Approximate values from a learned model for known or invented materials (not calculations).

We ran ML-r2SCAN+rVV10 on the gallium (010)–Sc-terminated scandium diboride (11−21) (aluminium diboride structure) interface (remark: this method failed a lab check) and found that its interface separation energy is 2.09 J/m².